amorphous Zr57Ta18Ti17Nb8 oxide
functional: ML-r²SCAN
remark: a learned potential made the glass
static dielectric constant: 23.5

ruthenium aluminide (110)/molybdenum mononitride (0001) interface
functional: ML-r²SCAN+rVV10
remark: this method failed a lab check
work of separation: 3.67 J/m²

intermetallic La3Au3Al (C2/m, monoclinic), (100) face
functional: ML-r²SCAN+rVV10
work function: 2.88 eV

zinc germanium phosphide (110) grown on cubic boron nitride (110)
functional: ML-r²SCAN+rVV10 with HSE06 band edges
valence offset (film less substrate): 1.98 eV

As2CsK3O5 (P1, triclinic)
functional: ML-HSE06
predicted band gap: 4.48 eV

YBe3P3 (P3)
functional: ML-r²SCAN+rVV10
predicted band gap: 0.36 eV

zirconium lanthanum hafnium oxynitride glass (Zr0.68La0.17Hf0.15O0.065N1.233)
functional: ML-r²SCAN+rVV10
remark: a learned potential made the glass
density: 6.39 g/cm³

H3N4NaO12 (P63, hexagonal)
functional: ML-HSE06
predicted band gap: 5.34 eV

In0.3125Ga0.6875P/germanium heterojunction (substrate: GaAs(001))
functional: ML-HSE06 + spin-orbit coupling
remark: this method failed a lab check
hole barrier from the first layer into the second: -0.93 eV

Sb2Te3As4O6 (Imma)
functional: ML-r²SCAN+U
mean electron mass: 0.39 m_e

2L-AlTe
functional: ML-r²SCAN+rVV10
remark: this method failed a lab check
work of separation: 0.215 J/m²

YSc2Sn15N18 (yttrium scandium tin nitride) (P4mm, tetragonal)
functional: ML-r²SCAN
energy of formation: -0.20 eV/atom

LiNNb2O4 (Cmcm, orthorhombic), (110) face, from the bulk band edges
functional: ML-HSE06
ionization energy: 7.02 eV

Ag4Al2O15Ru2Y2 (P-1, triclinic)
functional: ML-HSE06
predicted band gap: 0.68 eV

Sr2MgAg3 (P-6m2)
functional: ML-r²SCAN
predicted band gap: 0.00 eV

silicon magnesium oxynitride glass (Si0.84Mg0.16O0.826N0.676)
functional: ML-r²SCAN with HSE06's shift
remark: a learned potential made the glass; this method failed a lab check
predicted Tauc gap: 5.23 eV